Estimates for ideal, clean interfaces

With ML-estimated r2SCAN+rVV10, we obtain for a film of ZrSi2(021) (Cmcm) on PtCoO2(0001) (R-3m) a work of interfacial separation of 5.87 J/m2.
Calculations on P-3m1 HfTe2(0001) on P21/m HfS3(001) with ML-estimated r2SCAN+rVV10 (remark: this method failed a lab check: work of separation) yield a work of interfacial separation of 0.28 J/m2.
With ML-estimated r2SCAN+rVV10, we obtain for P21212 As2SO6(001) on Cmc21 Mg2PN3(100) a work of interfacial separation of 0.65 J/m2.
With ML-estimated r2SCAN+rVV10, we obtain for an Ir(111) coating on Ta2C(01−12) (remark: this method has passed no lab check, and failed one on pairs that react) a work of separation (WoS) of 4.77 J/m2.